Values estimated by a neural network (not simulated directly).

Calculations on Cs2RbCo3F9 (space group P-4, tetragonal) with ML-r2SCAN+U shifted to the HSE06 gap yield a direct absorption at 589 nm of 0 per μm.